Properties predicted by machine learning for real and hypothetical materials (not first-principles results)

According to ML-r2SCAN meta-GGA, Y6In2Al in P-62m has an elastic stiffness C44 of 40.9 GPa.
At the ML-r2SCAN meta-GGA level, ScAu2 in I4/mmm shows an elastic stiffness C44 of 55.3 GPa.
According to ML-r2SCAN meta-GGA, Pd2AuIn4 in R-3m has an elastic stiffness C44 of 22.5 GPa.
According to ML-r2SCAN meta-GGA, CaLaTa6 in Cmm2 has an elastic stiffness C44 of 24.5 GPa.
According to ML-r²SCAN+rVV10, Hf4Ga3Te5S5 in P-43m has an elastic stiffness C44 of 24.0 GPa.
According to ML-r2SCAN meta-GGA, Er3Cu12Pd2Pt in R3m has an elastic stiffness C44 of 49.7 GPa.
At the ML-r²SCAN+rVV10 level, MgAs2 in P21/c shows an elastic stiffness C44 of 23.3 GPa.
At the ML-r2SCAN meta-GGA level, YNbGa in Pnma shows an elastic stiffness C44 of 67.5 GPa.
At the ML-r2SCAN meta-GGA level, Ba3In2Sn in P-4m2 shows an elastic stiffness C44 of 16.0 GPa.
At the ML-r2SCAN meta-GGA level, BaFeRhGe2 in I-4m2 shows an elastic stiffness C44 of 43.2 GPa.
At the ML-r2SCAN meta-GGA level, Sr2CePtO6 in P2_1/c shows an elastic stiffness C44 of 58.7 GPa.
At the ML-r2SCAN meta-GGA level, ScTaFe5Co2Os in P6_3mc shows an elastic stiffness C44 of 67.9 GPa.